Surrogate-model predictions

Within ML-predicted r2SCAN+rVV10, a MgWO4(010) (P2/c)/Ca2Si(100) (Pnma) stack is found to have a W_sep of 0.9 J m-2.

P4/mmm TiAl(001) on P6422 TaSi2(10-10) was studied in ML-predicted r2SCAN+rVV10, where its W_sep equals 4.4 J m-2.

Within ML-predicted r2SCAN+rVV10, a Mo5Si3(110) (I4/mcm)/V(110) (Im-3m) stack is found to have a W_sep of 5 J m-2.

a Ga2O3(100) (C2/m)/ZnGa2Te4(100) (I-4) stack was studied in ML-predicted r2SCAN+rVV10, where its W_sep equals 0.2 J m-2.

a Zr(0001) (P6_3/mmc)/Rb2O(111) (Fm-3m) stack was studied in ML-predicted r2SCAN+rVV10 (remark: this method failed a lab check: work of separation), where its W_sep equals 0.5 J m-2.

Within ML-predicted r2SCAN+rVV10, Fd-3m LaNi2(110) on I4/mcm Mo5Ge3(110) is found to have a W_sep of 3.3 J m-2.

Within ML-predicted r2SCAN+rVV10, an IrAs3(110) (Im-3)/AlInAs2(112) (P-4m2) [zincblende (110)] stack is found to have a W_sep of 1.4 J m-2.

Fm-3m Cu(100) on P63/mmc CaIn2P2(0001) was studied in ML-predicted r2SCAN+rVV10 (remark: this method failed a lab check: work of separation), where its W_sep equals 2.3 J m-2.

Within ML-predicted r2SCAN+rVV10, a Ge(100) (Fd-3m)/BaCu2O2(101) (I4_1/amd) stack is found to have a W_sep of 1 J m-2.

a C(110) (Fd-3m)/SiO2(10-11) (P3_221) stack was studied in ML-predicted r2SCAN+rVV10, where its W_sep equals 2.4 J m-2.

Within ML-predicted r2SCAN+rVV10, Pnma GeSe(100) on R-3m CdCN2(11-20) is found to have a W_sep of 0.5 J m-2.

a RuO2(100) (P4_2/mnm)/Ag3Sn(021) (Pmmn) stack was studied in ML-predicted r2SCAN+rVV10, where its W_sep equals 1.3 J m-2.